Rough figures, taken from calculations and perturbed at random

1. 4H-SiC, F on the C site: approximate HSE06 transition level above valence band (0/-1) 3 eV
2. monoclinic HfO2 (space group P21/c), nearest-neighbor pair of titanium at a hafnium site and a strontium atom occupying a hafnium site: approximate HSE06 (remark: the host may rearrange around Sr_Hf–Ti_Hf(+1); a lower state of Sr_Hf–Ti_Hf(+1) may be missing; the host may rearrange around Sr_Hf–Ti_Hf(0)) transition level above valence band (+1/0) 0.43 eV
3. θ-Al2O3, Al vacancy: approximate HSE06 (remark: v_Al(+2) can rearrange into a lower defect; the host may rearrange around v_Al(+2); the host may rearrange around v_Al(+1)) location of ε(+2/+1) above the valence band edge -0.25 eV
4. germanium, single Ga atom replacing Ge paired with the Al-on-Ge substitution at nearest-neighbour distance: approximate HSE06 (remark: Al_Ge–Ga_Ge(-1) may not be converged) -1/-2 thermodynamic level (from VBM) 0.31 eV
5. monoclinic ZrO2, N on O's site next to Ti on Zr's site: approximate HSE06 transition level above valence band (+3/+2) 2.13 eV
6. α-quartz SiO2, B on Si's site next to C on O's site: approximate HSE06 +1/0 thermodynamic level (from VBM) 3.36 eV
7. wurtzite AlN, complex of a single N vacancy and one Be atom in place of a host Al atom at nearest-neighbour separation: approximate HSE06 transition level for +1/0 relative to the VBM 1.81 eV
8. diamond cubic Si (space group Fd-3m), B on the Si sublattice immediately neighbouring interstitial C: approximate HSE06 transition level above valence band (0/-1) 0.43 eV